# Values estimated by a neural network for real and hypothetical materials (not simulated directly)

| Formula | Space group | System | Functional | Remark | Result |
|---|---|---|---|---|---|
| Ge₂(CN₂)N₂ | P3̄m1, no. 164 | - | ML-r²SCAN+rVV10 | - | incompressibility 73 GPa |
| BaTb₂S₄ | Pnma, no. 62 | - | ML-r²SCAN | - | electron effective mass 0.51 m_e |
| amorphous Ti79Te21 oxide | - | - | ML-r²SCAN+rVV10 | a learned potential made the glass | elastic modulus 93 GPa |
| CrNi6Ga | P4/mmm | (111) surface | ML-r²SCAN | - | OOH adsorption energy using the regularized-restored SCAN (r²SCAN) functional 2.64 eV |
| copper containing dissolved bismuth at 900 kelvin | - | - | ML-r²SCAN | - | Gibbs energy of GB segregation -1.00 eV |
| a-Ta₁₆.₇Si₁₀.₇Al₄.₃Y₁.₇O₅₅.₂N₁₁.₃ | - | - | an ML model of a learned potential | - | density ρ 5.31 g cm⁻³ |
| Sb | R-3m | dilute Sc solute | ML-r²SCAN+rVV10 | - | impurity solution energy relative to its pure element -0.68 eV |
| C5H6N2SSe | P21/c | - | ML-r²SCAN+rVV10 | - | electron effective mass 3.5 m_e |